Estimates for ideal, clean interfaces

surrogate r²SCAN+rVV10 predicts that the FeNi$_3$(111)/TaNi$_3$(100) interface has a work of separation of 5.26 J/m².
surrogate r²SCAN+rVV10 gives the Nb$_3$Se$_4$(10-10)/Ta$_3$Al$_2$C(100) interface a work of separation of 2.34 J/m².
surrogate r²SCAN+rVV10 predicts that the Pd(100)/Zr(10-11) interface has a work of separation of 5.28 J/m².
surrogate r²SCAN+rVV10 predicts that I4/mmm Pt2Si(100) on Imma Zn2SnO4(001) [spinel (100)] (remark: this method failed a lab check: work of separation) has a work of separation of 1.66 J/m².
surrogate r²SCAN+rVV10 predicts that the PrB$_6$(111)/K$_2$Te(111) interface (remark: this method failed a lab check: work of separation) has a work of separation of 0.57 J/m².
surrogate r²SCAN+rVV10 gives the Mo$_2$GaC(10-10)/FeRh(110) interface a work of separation of 3.02 J/m².
surrogate r²SCAN+rVV10 predicts that the Nb$_3$Si$_2$(110)/Hf$_3$Si$_2$(110) interface has a work of separation of 5.5 J/m².
surrogate r²SCAN+rVV10 predicts that the SrSi$_6$N$_8$(100)/ZnSb$_2$O$_6$(100) interface has a work of separation of 3.86 J/m².
surrogate r²SCAN+rVV10 predicts that the Ir$_4$Si$_5$(001)/B$_6$P(0001) interface (remark: this method failed a lab check: work of separation) has a work of separation of 3.74 J/m².
surrogate r²SCAN+rVV10 gives P63/mcm Y5Ge3(0001) on P63mc CdS(0001)A (remark: this method failed a lab check: work of separation) a work of separation of 2.29 J/m².
surrogate r²SCAN+rVV10 predicts that the IrSi(011)/Ag$_3$PSe$_4$(010) interface (remark: this method failed a lab check: work of separation) has a work of separation of 1.15 J/m².
surrogate r²SCAN+rVV10 gives the NbBO$_4$(100)/ZnSiAs$_2$(101) interface a work of separation of 0.74 J/m².
surrogate r²SCAN+rVV10 gives the TaSb$_2$(10-1)/GeSe(100) interface (remark: this method failed a lab check: work of separation) a work of separation of 0.45 J/m².
surrogate r²SCAN+rVV10 gives the Tl(10-10)/Ni$_3$C(11-23) interface a work of separation of 2.08 J/m².
surrogate r²SCAN+rVV10 predicts that the Pb(001)/orthorhombic perovskite-type LaGaO$_3$(100) interface (remark: this method failed a lab check: a work of adhesion's change between two substrates) has a work of separation of 0.57 J/m².
surrogate r²SCAN+rVV10 gives the PtSn(10-10)/WO$_3$(001) interface (remark: this method failed a lab check: work of separation) a work of separation of 0.61 J/m².
surrogate r²SCAN+rVV10 gives the PaN(111)/SiTe$_2$(0001) interface a work of separation of 2.52 J/m².
surrogate r²SCAN+rVV10 predicts that the ZrRu(110)/BaO(100) interface (remark: this method failed a lab check: work of separation) has a work of separation of 1.27 J/m².
surrogate r²SCAN+rVV10 predicts that the V$_2$GaC(10-10)/PtIn$_2$(110) interface has a work of separation of 1.59 J/m².
surrogate r²SCAN+rVV10 gives the HfIr$_3$(111)/Te$_2$O$_5$(001) interface (remark: this method failed a lab check: work of separation) a work of separation of 1.9 J/m².
surrogate r²SCAN+rVV10 gives the Pb$_3$O$_4$(100)/CoF$_2$(100) interface a work of separation of 0.75 J/m².
surrogate r²SCAN+rVV10 gives the HfC(100)/ZrN(100) interface a work of separation of 4.12 J/m².
surrogate r²SCAN+rVV10 predicts that P63/mmc ScTe(10-10) on Fm-3m Co2FeSi(111) has a work of separation of 2.12 J/m².
surrogate r²SCAN+rVV10 gives the Mn$_2$Au(103)/Zr(0001) interface a work of separation of 3.35 J/m².
surrogate r²SCAN+rVV10 gives the NdSe(100)/FeAl$_6$(001) interface a work of separation of 1.46 J/m².
surrogate r²SCAN+rVV10 gives the PbI$_2$(0001) [4H polytype]/ZnTiO$_3$(0001) interface a work of separation of 0.34 J/m².
surrogate r²SCAN+rVV10 gives the ZrSi(001)/BaAg$_5$(0001) interface a work of separation of 2 J/m².
surrogate r²SCAN+rVV10 gives the AlB2-type YSi$_2$(10-10)/Hf$_5$Al$_3$N(10-10) interface a work of separation of 2.64 J/m².
surrogate r²SCAN+rVV10 predicts that the LaGa$_2$(0001)/GaP(111)B interface (remark: this method failed a lab check: work of separation) has a work of separation of 2.46 J/m².
surrogate r²SCAN+rVV10 predicts that the LaTe(100)/NiSb(0001) interface has a work of separation of 2.11 J/m².
surrogate r²SCAN+rVV10 predicts that the Pt(111)/hexagonal NbN(10-10) interface has a work of separation of 2.84 J/m².
surrogate r²SCAN+rVV10 gives the RuO$_2$(100)/Ir$_2$Si(010) interface a work of separation of 2.76 J/m².